Task: estimate the ML-r2SCAN+rVV10 result for potassium(110) deposited on diamond-type carbon(111) (remark: this method failed a lab check).
Answer: work of separation 0.7 J/m²

Q: What does ML-r2SCAN+rVV10 give for rhenium(0001) deposited on graphite-type carbon(0001) (remark: this method failed a lab check)?
A: The work of separation is 0.8 J/m².

Q: What does ML-r2SCAN+rVV10 give for Pt3Sn(111) deposited on strontium fluoride (111) (remark: this method failed a lab check)?
A: The work of separation is 0.5 J/m².

Task: estimate the ML-r2SCAN+rVV10 result for tungsten(110) deposited on rhenium diboride (10−10) (remark: this method failed a lab check).
Answer: work of separation 5.8 J/m²

Task: estimate the ML-r2SCAN+rVV10 result for silver(001) deposited on niobium monoboride (111) (remark: this method failed a lab check).
Answer: work of separation 2.5 J/m²

Task: estimate the ML-r2SCAN+rVV10 result for Cu3Au(111) deposited on yttrium orthosilicate (001) (remark: this method failed a lab check).
Answer: work of separation 0.9 J/m²

Q: What does ML-r2SCAN+rVV10 give for Rh(001) on WSi2(101) (molybdenum disilicide structure) (remark: this method failed a lab check)?
A: The work of separation is 5.1 J/m².

Task: estimate the ML-r2SCAN+rVV10 result for vanadium(110) deposited on yttrium fluoride (001) (remark: this method failed a lab check).
Answer: work of separation 1.1 J/m²

Task: estimate the ML-r2SCAN+rVV10 result for V(110) on MoN(10−10) (δ-MoN structure) (remark: this method failed a lab check).
Answer: work of separation 4.8 J/m²

Q: What does ML-r2SCAN+rVV10 give for nickel(111) deposited on ditungsten carbide (101) (remark: this method failed a lab check)?
A: The work of separation is 4.3 J/m².

Q: What does ML-r2SCAN+rVV10 give for nickel(001) deposited on Ti-terminated titanium diboride (0001) (remark: this method failed a lab check)?
A: The work of separation is 5.7 J/m².

Task: estimate the ML-r2SCAN+rVV10 result for Mo(110) on TaSi2(0001) (C40 structure) (remark: this method failed a lab check).
Answer: work of separation 5.2 J/m²

Task: estimate the ML-r2SCAN+rVV10 result for Au(111) on Ta2Si(112) (CuAl2 structure) (remark: this method failed a lab check).
Answer: work of separation 3.2 J/m²

Q: What does ML-r2SCAN+rVV10 give for Pd(111) on ZnTiO3(0001) (ilmenite structure) (remark: this method failed a lab check)?
A: The work of separation is 1.3 J/m².

Q: What does ML-r2SCAN+rVV10 give for platinum(111) deposited on beryllium oxide (10−10) (remark: this method failed a lab check)?
A: The work of separation is 0.8 J/m².

Task: estimate the ML-r2SCAN+rVV10 result for barium(110) deposited on scandium nitride (001) (remark: this method failed a lab check).
Answer: work of separation 0.7 J/m²

Q: What does ML-r2SCAN+rVV10 give for ruthenium aluminide (110) deposited on barium tungstate (101) (remark: this method failed a lab check)?
A: The work of separation is 0.6 J/m².

Q: What does ML-r2SCAN+rVV10 give for gold(001) deposited on Ca-terminated calcium zirconate (010) (remark: this method failed a lab check)?
A: The work of separation is 0.9 J/m².

Task: estimate the ML-r2SCAN+rVV10 result for tin(100) deposited on lead fluoride (111) (remark: this method failed a lab check).
Answer: work of separation 0.4 J/m²

Task: estimate the ML-r2SCAN+rVV10 result for strontium(111) deposited on magnesium oxide (110) (remark: this method failed a lab check).
Answer: work of separation 1.5 J/m²

Q: What does ML-r2SCAN+rVV10 give for Rh(001) on W2C(111) (ζ-Fe2N structure) (remark: this method failed a lab check)?
A: The work of separation is 4.7 J/m².

Task: estimate the ML-r2SCAN+rVV10 result for nickel(001) deposited on B-terminated zirconium diboride (0001) (remark: this method failed a lab check).
Answer: work of separation 5.6 J/m²

Task: estimate the ML-r2SCAN+rVV10 result for cadmium(0001) deposited on scandium phosphate (100) (remark: this method failed a lab check).
Answer: work of separation 0.4 J/m²

Q: What does ML-r2SCAN+rVV10 give for rhodium(001) deposited on Al-terminated Ti2AlN(0001) (remark: this method failed a lab check)?
A: The work of separation is 5.5 J/m².

Q: What does ML-r2SCAN+rVV10 give for cadmium(0001) deposited on aluminum fluoride (01−12) (remark: this method failed a lab check)?
A: The work of separation is 0.3 J/m².

Task: estimate the ML-r2SCAN+rVV10 result for tantalum(110) deposited on vanadium nitride (110) (remark: this method failed a lab check).
Answer: work of separation 4.6 J/m²

Q: What does ML-r2SCAN+rVV10 give for Fe(110) on CoSi2(111) (fluorite structure) (remark: this method failed a lab check)?
A: The work of separation is 4.2 J/m².

Q: What does ML-r2SCAN+rVV10 give for zinc(0001) deposited on MoN-terminated molybdenum mononitride (11−20) (remark: this method failed a lab check)?
A: The work of separation is 2.1 J/m².

Q: What does ML-r2SCAN+rVV10 give for titanium nitride (001) deposited on Ti-terminated lead titanate (100) (remark: this method failed a lab check)?
A: The work of separation is 1.9 J/m².

Q: What does ML-r2SCAN+rVV10 give for Cu(001) on In2O3(01−12) (corundum structure) (remark: this method failed a lab check)?
A: The work of separation is 1.8 J/m².

Task: estimate the ML-r2SCAN+rVV10 result for palladium(001) deposited on corundum-type alumina(01−12) (remark: this method failed a lab check).
Answer: work of separation 1.4 J/m²

Task: estimate the ML-r2SCAN+rVV10 result for sodium(110) deposited on yttrium orthoaluminate (010) (remark: this method failed a lab check).
Answer: work of separation 1.7 J/m²